Estimated by a model fitted to DFT

crystal & system & functional & activation energy for migration [eV] \\
\hline
3C-SiC & +3 state of Mo in interstitial configuration & estimated r2SCAN & 2.63 \\